Estimates, from a fitted model

Each compound, then its ML-estimated volume per atom [Å³]
GdP₂Cu₂ 16.3
SrDy₂BaO₅ (strontium dysprosium barium oxide) (No. 62) 16.0
Ho₃PtGe₂ (holmium platinum germanide) 22
NiP₀.₉₄As₀.₀₆Se₃ 21
Er₇C₂Br₁₂N 27
Na₂Fe₁₈O₁₇ (sodium iron oxide) 10.6
Ba₂PrMn₃O₇ (barium praseodymium manganese oxide) 14.1
MgGeAs₂ 24
CaCeBr₂N 25
La₅C₂I₉ 37
Li-Sn-Rh compound LiSn₂Rh 17.3
RbGaTe₂ (rubidium gallium telluride) 35
GdH₄C₆Se₂NCl₄ 17.5
Zr₂.₇Hf₀.₃NiSb₇ (zirconium hafnium nickel antimonide) 23
MnVMoP₃ (manganese vanadium molybdenum phosphide) 13.5
Cr3Co8Sb2C6Se26S6 23
Er₉CrH₆O₃ 15.5
CuTa2F8 14.1
Ba₂BN₂F 19.2
NaCSO₃F₃ (No. 4) 14.7
Ba₃CrN₄ (barium chromium nitride) 19.6
DyAgBr₄ (dysprosium silver bromide) 30
Cs3GaTe3 45
NdZrSi₃ (neodymium zirconium silicide) 19.2